Estimates for ideal, clean interfaces

{"formula": "monoclinic MoTe2(001)/tetragonal MgSiAs2(110)", "xc": "ML-r²SCAN+rVV10", "remark": "this method failed a lab check: work of separation", "ideal work of separation (W_sep) [J m⁻²]": 0.23}
{"formula": "hexagonal close-packed Lu(10-10)/orthorhombic TcP3(100)", "xc": "ML-r²SCAN+rVV10", "remark": "this method failed a lab check: work of separation", "ideal work of separation (W_sep) [J m⁻²]": 3.43}
{"formula": "NaCl-type ThP(100)/CrB-type TaB(111)", "xc": "ML-r²SCAN+rVV10", "ideal work of separation (W_sep) [J m⁻²]": 2.36}
{"formula": "cubic SrPd2(100)/cubic YPo(100)", "xc": "ML-r²SCAN+rVV10", "ideal work of separation (W_sep) [J m⁻²]": 1.57}
{"formula": "orthorhombic PtGe2(010)/cubic CdTe(100)", "xc": "ML-r²SCAN+rVV10", "remark": "this method failed a lab check: work of separation", "ideal work of separation (W_sep) [J m⁻²]": 0.63}
{"formula": "hexagonal V2AlC(0001)/tetragonal YPO4(110)", "xc": "ML-r²SCAN+rVV10", "remark": "this method failed a lab check: work of separation", "ideal work of separation (W_sep) [J m⁻²]": 1.7}
{"formula": "P6/mmm MgB2(10-11) on Fm-3m ErSb(100)", "xc": "ML-r²SCAN+rVV10", "ideal work of separation (W_sep) [J m⁻²]": 1.36}
{"formula": "face-centered cubic Pt(111)/rhombohedral RbTbS2(10-14)", "xc": "ML-r²SCAN+rVV10", "remark": "this method failed a lab check: work of separation", "ideal work of separation (W_sep) [J m⁻²]": 1.51}
{"formula": "hexagonal Re(0001)/cubic BeS(100)", "xc": "ML-r²SCAN+rVV10", "remark": "this method failed a lab check: work of separation", "ideal work of separation (W_sep) [J m⁻²]": 1.99}
{"formula": "tetragonal TiAl(101)/orthorhombic perovskite BaTiO3(100)", "xc": "ML-r²SCAN+rVV10", "remark": "this method failed a lab check: work of separation", "ideal work of separation (W_sep) [J m⁻²]": 2.2}
{"formula": "P63/mmc MnSb(10-10) on Pnma Ca2SiO4(100)", "xc": "ML-r²SCAN+rVV10", "remark": "this method failed a lab check: work of separation", "ideal work of separation (W_sep) [J m⁻²]": 0.46}
{"formula": "cubic Fe(110)/cubic SnTe(111)", "xc": "ML-r²SCAN+rVV10", "remark": "this method failed a lab check: work of separation", "ideal work of separation (W_sep) [J m⁻²]": 1.98}
{"formula": "Cu(001) on Y2O3(110) (bixbyite structure)", "xc": "ML-r²SCAN+rVV10", "remark": "this method failed a lab check: a work of adhesion's change between two substrates", "separation work [J m⁻²]": 1.19}
{"formula": "L12 NbRh3(110)/zinc-blende AgI(100)", "xc": "ML-r²SCAN+rVV10", "remark": "this method failed a lab check: work of separation", "ideal work of separation (W_sep) [J m⁻²]": 1.73}
{"formula": "Nb(110) on HfC(001) (rock salt structure)", "xc": "ML-r²SCAN+rVV10", "remark": "this method has passed no lab check, and failed one on pairs that react", "separation work [J m⁻²]": 3.3}
{"formula": "tetragonal Cr5B3(101)/tetragonal BiOCl(001)", "xc": "ML-r²SCAN+rVV10", "remark": "this method failed a lab check: work of separation", "ideal work of separation (W_sep) [J m⁻²]": 0.87}
{"formula": "post-perovskite CaPtO3(110)/t-HfO2(001)", "xc": "ML-r²SCAN+rVV10", "ideal work of separation (W_sep) [J m⁻²]": 2.18}
{"formula": "cubic Ti2C(110)/cubic CsAu(110)", "xc": "ML-r²SCAN+rVV10", "remark": "this method failed a lab check: work of separation", "ideal work of separation (W_sep) [J m⁻²]": 1.53}
{"formula": "B2 PrHg(110)/orthorhombic IrGe(001)", "xc": "ML-r²SCAN+rVV10", "ideal work of separation (W_sep) [J m⁻²]": 2.63}
{"formula": "orthorhombic Cr3C2(001)/stannite-type Cu2CdSnTe4(001)", "xc": "ML-r²SCAN+rVV10", "remark": "this method failed a lab check: work of separation", "ideal work of separation (W_sep) [J m⁻²]": 2.12}
{"formula": "Fm-3m Cu(100) on Pmn21 Cu2ZnSiS4(010)", "xc": "ML-r²SCAN+rVV10", "remark": "this method failed a lab check: work of separation", "ideal work of separation (W_sep) [J m⁻²]": 1.14}
{"formula": "Pd(111) on top of LaPO4(001)", "xc": "ML-r²SCAN+rVV10", "remark": "this method failed a lab check: a work of adhesion's change between two substrates", "separation work [J m⁻²]": 0.9}
{"formula": "CsCl-type PrMg(100)/MgCu2-type HfMo2(111)", "xc": "ML-r²SCAN+rVV10", "ideal work of separation (W_sep) [J m⁻²]": 3.34}
{"formula": "tetragonal TiGa3(112)/orthorhombic Cd2GeAs4(001)", "xc": "ML-r²SCAN+rVV10", "remark": "this method failed a lab check: work of separation", "ideal work of separation (W_sep) [J m⁻²]": 1.26}